Within ML-r2SCAN+rVV10 with HSE06 band edges, Hf5Te4(100) [I4/m]/GeO2(10-11) [P3121] (remark: this method failed a lab check) is found to have an electron barrier height of 0.53 eV.

1L MoSSe (S side down)/Ir(110) was studied in ML-r2SCAN+rVV10 with HSE06 band edges (remark: this method failed a lab check), where its electron barrier height equals 0.74 eV.

Ni2CuSi2 (space group C2/c) was studied in ML-r2SCAN meta-GGA, where its plasma frequency equals 4.32 eV.

Within ML-r2SCAN meta-GGA, tetragonal AlGaZn2Ba (space group I-4m2, #119) is found to have a shear modulus of elasticity of 33.6 GPa.

monoclinic CaGeSiO5 (space group C2/c, #15) was studied in ML-HSE06 hybrid DFT, where its clamped-ion dielectric permittivity ε(∞) equals 3.16.

orthorhombic USc3Yb4Po16 (space group Imm2, #44) was studied in ML-r2SCAN+rVV10, where its shear modulus of elasticity equals 18.9 GPa.

Within ML-r2SCAN+rVV10, KYS2(10-14) [R-3m] deposited on YN(100) [Fm-3m] (remark: this method failed a lab check) is found to have a work of separation (WoS) of 0.74 J m-2.

Within ML-r2SCAN+U, the (-1 1 1) surface of triclinic W4MgO12 (space group P1, #1) (from the bulk band edges) is found to have a VBM depth below vacuum of 6.26 eV.

hexagonal Nb2Ba4O9 (space group P-62m, #189) was studied in ML-r2SCANh (remark: without LO-TO splitting), where its highest-frequency Γ mode without LO–TO splitting equals 816 cm^-1.

Within ML-r2SCAN+rVV10 with HSE06 band edges, Pt3Sn(111) on TiO2(110) (brookite structure) is found to have an electron barrier height of 0.61 eV.

1L WSSe (Se side down)/Au(100) was studied in ML-r2SCAN+rVV10 with HSE06 band edges (remark: this method failed a lab check), where its electron barrier height equals 1.14 eV.

Na3Sr6B3WO15 (space group P21/m) was studied in ML-HSE06 hybrid DFT, where its estimated electronic band gap equals 4.30 eV.

Within ML-r2SCAN meta-GGA, monoclinic ordered PbZr0.5Ti0.5O3 (space group C2, #5) (remark: without LO-TO splitting) is found to have a highest-frequency Γ mode without LO–TO splitting of 765 cm^-1.

Within ML-r2SCAN+rVV10, SiSb2S (space group R3m) is found to have an incompressibility of 31.1 GPa.

The (10-11) surface of hexagonal Rh4Co2Mn3Mg3 (space group P63/mmc, #194) was studied in ML-r2SCAN meta-GGA, where its vacuum work function equals 3.84 eV.

Within ML-HSE06 hybrid DFT, triclinic P2H2C3NF4 (space group P-1, #2) is found to have an estimated electronic band gap of 5.20 eV.